crystal; symmetry; method; estimated bandgap energy [eV]
Bi2 O8 Sr1 Te1; Cmmm, #65; ML-DFT-r2SCAN; 0.00